Machine-learned estimates follow: all values approximate what the named method would give, and none is a calculation or measurement. Some random noise has been added.

The ML-predicted HSE06 neutral complex binding energy for the defect formed when a vacant S site captures Cl at an interstitial site in bulk 2H-WS2 is 4.2 eV.
The ML-predicted HSE06 result for the binding energy (separated minus paired, all defects neutral) of interstitial Ru immediately neighbouring a single Se atom replacing O in hafnon, HfSiO4 is 0.77 eV.
For a layer of Rh(001) on a substrate of Sc2O3(110) (bixbyite structure) with 0.89 ML of Cl sandwiched between them (remark: this method failed a lab check: a work of adhesion's change between two substrates), we find the ML-predicted r2SCAN+rVV10 relaxed work of separation (impurity left on the energetically preferred surface) to be about 1.1 J/m².
In ML-predicted HSE06, the defect-defect binding energy associated with Mo at an interstitial site as a nearest neighbour of Sb occupying one In site in InP (remark: all defects neutral) is 1.0 eV.
The entry for the NbAl3/Si(001) interface with one Bi atom in place of a host Si atom (remark: an idealized interface) records the ML-predicted r2SCAN segregation energy (minimum dopant energy over interface sites minus its energy within the semiconductor) as about -0.51 eV.
The work of separation after relaxation for an overlayer of CoAl(110) on rutile-type TiO2(101) with Mg at an areal density of 6.0 nm^-2 at the buried interface (remark: this method failed a lab check: a work of adhesion's change between two substrates), according to ML-predicted r2SCAN+rVV10, is 1.8 J/m2.
ML-predicted HSE06 predicts the pairwise binding energy for Br at a site normally held by N with an interstitial B atom as its nearest neighbour in cubic BN (remark: all defects neutral) to be -0.7 eV.
The segregation energy (best interface site versus semiconductor bulk, negative values favour pile-up) obtained with ML-predicted r2SCAN for substitutional In on the Ge site at the boundary between Ge(111) and a film of YIn3 (relaxed from COD 1539399) (remark: an idealized interface) is -0.87 eV.
This section concerns the interface between Ta(110) and AlF3(10-10) (rhombohedral trifluoride structure) containing 8.3 atoms of S per square nanometre (remark: not checked against measurements), whose relaxed separation work in ML-predicted r2SCAN is 0.1 J/m2.
We report the ML-predicted r2SCAN interfacial segregation energy (energy at the preferred interface site, taking the semiconductor interior as zero) for one Mo atom in an interstitial position in the interfacial region of Bi (arsenic type)/Si(001) (remark: an idealized interface) as -0.74 eV.
Q: What is the ML-predicted HSE06 complex binding energy (sum of the two neutral formation energies minus that of the neutral pair) for the H_Ge substitutional defect as a nearest neighbour of one Fe atom in an interstitial position in germanium? A: 2.8 eV.
